Rough figures, taken from calculations and perturbed at random

baddeleyite (ZrO₂), chlorine–lanthanum defect pair (Cl(O)–La(Zr)); approximate HSE06; complex binding energy ((Cl(O)-La(Zr))× from Cl(O)• + La(Zr)′, positive = bound): 0.81 eV